Approximate values: calculated results with some random noise added.

[approximate r²SCAN+rVV10 with HSE06 band edges] The conduction-band edge of CsAu above that of NdPdBi for cubic CsAu(110) deposited on half-Heusler NdPdBi(110) (remark: 4f levels left out) is -0.20 eV.
This section concerns the N-C pair (N_O–C_O) in m-ZrO2 (remark: a level of C_O–N_O may be missing), whose (+/2+) defect level below the bottom of the conduction band in approximate HSE06 is about 1.89 eV.
Approximate HSE06 E_b (> 0 is attractive) for Ca_Al^{0} + Vac_N^{2+} → (Ca_Al–Vac_N)^{2+} for Ca on Al's site next to a vacancy of N in wurtzite AlN (P63mc): 2.86 eV.
Using approximate HSE06, we find that the (-/+) defect level below the bottom of the conduction band for the Cl-Ca pair (Cl_O–Ca_Zr) in monoclinic ZrO2 (remark: the host may rearrange around Ca_Zr–Cl_O(+1)) is 4.62 eV.
Approximate HSE06 predicts the E_b (> 0 is attractive) for neutral defects for a zinc–oxygen divacancy (Vac_Zn–Vac_O) in InGaZnO4 (P2/m, monoclinic, modeled as an ordered alloy) (remark: the host may rearrange around v_Zn(0)) to be 4.9 eV.
We report the approximate HSE06 metastable (2+/3+) defect level below the bottom of the conduction band for C on O's site next to Fe on Ga's site in beta-Ga2O3 (C2/m) as about 2.1 eV.
In the case of monolayer WSi2N4 on As(0001), the unrelaxed separation energy per unit area from approximate r²SCAN+rVV10 is 0.4 J/m².
With exchange and correlation described by approximate HSE06, the ΔE_seg (Si0.5Ge0.5 bulk → interface) for an interstitial O atom at the Si0.5Ge0.5-on-Si(001) interface (incorporated dose: 1.69x10^14 at/cm2) (remark: the alloy is an ordered stand-in) is 0.05 eV.
Estimated upper-bound migration barrier for 3D percolation for Ge_i migration in α-quartz SiO2 (neutral) (remark: r2SCAN's barrier changed by +0.38 eV from the smaller supercell to the larger, so it may not be converged in the cell's size; The lowest form's or the saddle's largest moves, in the smaller cell and then in HSE06, add up to over 0.8 Å, so HSE06's value is less sure) (approximate r²SCAN): 1.72 eV.
Within approximate r²SCAN+rVV10, the work of separation per unit area for the hexagonal Nb4AlC3(0001)/orthorhombic Sb2Se3(100) interface (remark: this method failed a lab check: work of separation) comes to 2.18 J/m².
Entry for orthorhombic Li2PdO2(011) deposited on layered LiNbO2(0001): approximate r²SCAN+rVV10 with HSE06 band edges valence-band edge of Li2PdO2 above that of LiNbO2 = -2.78 eV.
For the energy of segregation from the silicon interior to the interface for interstitial sodium at the interface of germanium grown on (001)-oriented silicon (incorporated dose: 1.69x10^14 at/cm2), the approximate r²SCAN value is -0.34 eV.
Using approximate HSE06, we find that the valence-band edge of Si0.5Ge0.5 above that of Si for the interface of Si0.5Ge0.5 grown on (111) silicon (remark: the alloy is an ordered stand-in) is 0.68 eV.
The (0/+) defect level above the top of the valence band for a vacancy of S next to interstitial H in 2H-WS2 (P63/mmc), according to approximate HSE06, is 0.2 eV.
The approximate r²SCAN functional places the E_b (> 0 is attractive) for O_F^{+} + Y_Ca^{+} → (O_F–Y_Ca)^{2+} for the Y-O pair (Y_Ca–O_F) in CaF2 (Fm-3m, cubic) (remark: the host may rearrange around O_F–Y_Ca(+2); the host may rearrange around O_F(+1)) at -0.49 eV.
The approximate HSE06 number for the E_b (> 0 is attractive) for neutral defects of the N-Hf pair (N_O–Hf_Y) in cubic Y2O3 is about 3.6 eV.
